Machine-learning estimates, not calculations

Q: What does estimated hybrid DFT (HSE06) give for Li replacing Al complexed with Mg replacing Al in alpha-Al2O3 (R-3c)?
A: The pairing energy (neutral pair from neutral constituents, > 0 is attractive) is 0.87 eV.

Task: estimate the ML-predicted hybrid DFT (HSE06) result for an O antisite on the Ga site complexed with S replacing O in β-Ga2O3.
Answer: pairing energy (Fermi level in the middle of the gap, > 0 is attractive) 2.06 eV

Task: estimate the ML-hybrid DFT (HSE06) result for Fe on Al's site next to Li on Al's site in wurtzite AlN (P63mc).
Answer: pairing energy (Fe_Al⁰ + Li_Al⁻ → (Fe_Al-Li_Al)⁻, > 0 is attractive) 0.36 eV

Q: What does ML-hybrid DFT (HSE06) give for C replacing Si complexed with the C interstitial in zinc-blende Si0.5Ge0.5 (alloy in an ordered configuration)?
A: The pairing energy (neutral pair from neutral constituents, > 0 is attractive) is 1.35 eV.

Task: estimate the ML-predicted hybrid DFT (HSE06) result for Na replacing Ge complexed with W replacing Ge in tetragonal GeO2.
Answer: pairing energy (Fermi level in the middle of the gap, > 0 is attractive) 2.81 eV

Q: What does ML-estimated hybrid DFT (HSE06) give for Mn on C's site next to interstitial C in 4H-SiC (P63mc)?
A: The pairing energy (neutral pair from neutral constituents, > 0 is attractive) is 2.26 eV.

Task: estimate the estimated hybrid DFT (HSE06) result for Ga on Zr's site next to P on Zr's site in monoclinic ZrO2 (P21/c) (remark: shallow levels aren't counted).
Answer: trap level E_t − E_v (2+/3+) 0.14 eV

Q: What does ML-hybrid DFT (HSE06) give for Ca replacing Ce complexed with the Cu interstitial in ceria (CeO2) (Fm-3m) (remark: shallow levels aren't counted)?
A: The trap depth E_c − E_t (−/0) is 1.27 eV.

Task: estimate the surrogate hybrid DFT (HSE06) result for B replacing Si complexed with the Cu interstitial in low quartz (SiO2) (remark: shallow levels aren't counted).
Answer: trap level E_t − E_v (0/+) 2.74 eV

Task: estimate the estimated hybrid DFT (HSE06) result for substitutional Zr complexed with the vanadium interstitial in cubic diamond (C) (remark: shallow levels aren't counted).
Answer: trap level E_t − E_v (0/+) 3.43 eV

Task: estimate the ML-estimated hybrid DFT (HSE06) result for Sb replacing Si complexed with the Co interstitial in zircon (ZrSiO4).
Answer: pairing energy (Sb_Si⁺ + Co_i²⁺ → (Sb_Si-Co_i)³⁺, > 0 is attractive) -0.85 eV

Q: What does estimated hybrid DFT (HSE06) give for substitutional Se complexed with the Li interstitial in diamond cubic Si (Fd-3m)?
A: The pairing energy (neutral pair from neutral constituents, > 0 is attractive) is 0.54 eV.

Task: estimate the ML-DFT (r2SCAN) result for Sc hopping between interstitial positions in InP (indium phosphide) (F-43m) (zinc-blende, +3 charge state).
Answer: migration barrier 1.65 eV

Q: What does ML-estimated hybrid DFT (HSE06) give for Cu replacing Ga complexed with Mo replacing Ga in wurtzite GaN (P6_3mc)?
A: The pairing energy (neutral pair from neutral constituents, > 0 is attractive) is 3.47 eV.

Task: estimate the estimated DFT (r2SCAN) result for Se migration by the vacancy mechanism in Y2O3 (Ia-3) (bixbyite, on O's site, paired with a vacancy of O, charge +2).
Answer: migration barrier 1.96 eV

Q: What does ML-hybrid DFT (HSE06) give for Mo replacing In complexed with S replacing O in c-In2O3?
A: The pairing energy (Mo_In³⁺ + S_O²⁺ → (Mo_In-S_O)⁵⁺, > 0 is attractive) is -1.63 eV.

Q: What does ML-predicted hybrid DFT (HSE06) give for Nb on Hf's site next to interstitial F in monoclinic HfO2 (P21/c) (remark: shallow levels aren't counted)?
A: The trap level E_t − E_v (−/0) is 3.97 eV.

Task: estimate the estimated DFT (r2SCAN) result for vacancy-mediated Cl diffusion on the As sublattice in GaAs (gallium arsenide) (F-43m) (zinc-blende, +1 charge state).
Answer: migration barrier 2.66 eV

Q: What does ML-hybrid DFT (HSE06) give for Ge replacing Zn complexed with In replacing Zn in cubic ZnSe?
A: The pairing energy (Fermi level at the valence band maximum, > 0 is attractive) is -0.62 eV.

Q: What does surrogate hybrid DFT (HSE06) give for Co hopping between interstitial positions in BN (P6_3/mmc) (hexagonal, +2 charge state)?
A: The migration barrier is 0.46 eV.

Task: estimate the ML-predicted hybrid DFT (HSE06) result for Sr on Al's site next to a vacancy of As in zinc-blende AlAs (F-43m).
Answer: pairing energy (Fermi level in the middle of the gap, > 0 is attractive) 1.84 eV

Q: What does ML-predicted hybrid DFT (HSE06) give for Mn on Si's site next to Ti on Si's site in Si2N2O (Cmc21) (remark: shallow levels aren't counted)?
A: The trap level E_t − E_v (3−/2−) is 5.88 eV.

Q: What does ML-hybrid DFT (HSE06) give for Ge replacing Mo complexed with La replacing Mo in 2H-MoS2 (P6_3/mmc) (remark: shallow levels aren't counted)?
A: The trap level E_t − E_v (−/0) is 0.34 eV.

Task: estimate the surrogate hybrid DFT (HSE06) result for Hf replacing Ga complexed with the Ga vacancy in InGaZnO4 (indium gallium zinc oxide) (P2/m) (alloy in an ordered configuration) (remark: shallow levels aren't counted).
Answer: trap level E_t − E_v (2−/−) 1.37 eV

Task: estimate the estimated hybrid DFT (HSE06) result for the C interstitial complexed with the K interstitial in fluorite CaF2.
Answer: pairing energy (Fermi level at the conduction band minimum, > 0 is attractive) 0.51 eV

Task: estimate the ML-estimated DFT (r2SCAN) result for Zr hopping between interstitial positions in LiTaO3 (lithium tantalum oxide) (R3c) (rhombohedral, +4 charge state).
Answer: migration barrier 3.38 eV

Q: What does estimated DFT (r2SCAN) give for La hopping between interstitial positions in GaSb (gallium antimonide) (F-43m) (zinc-blende, +3 charge state)?
A: The migration barrier is 1.28 eV.

Q: What does ML-predicted hybrid DFT (HSE06) give for Sc replacing Zn complexed with Sc replacing Zn in zinc-blende ZnTe (remark: shallow levels aren't counted)?
A: The trap level E_t − E_v (0/2+) is 1.63 eV.

Task: estimate the estimated hybrid DFT (HSE06) result for Na replacing Zr complexed with the O self-interstitial in ordered Hf0.5Zr0.5O2 (Pc) (alloy in an ordered configuration).
Answer: pairing energy (Na_Zr³⁻ + O_i²⁻ → (Na_Zr-O_i)⁵⁻, > 0 is attractive) -0.12 eV

Q: What does ML-hybrid DFT (HSE06) give for Pd hopping between interstitial positions in Y3Al5O12 (yttrium aluminum oxide) (Ia-3d) (garnet, neutral)?
A: The migration barrier is 0.48 eV.

Task: estimate the ML-predicted hybrid DFT (HSE06) result for I replacing N complexed with the H interstitial in β-Si3N4.
Answer: pairing energy (I_N²⁺ + H_i⁻ → (I_N-H_i)⁺, > 0 is attractive) 2.47 eV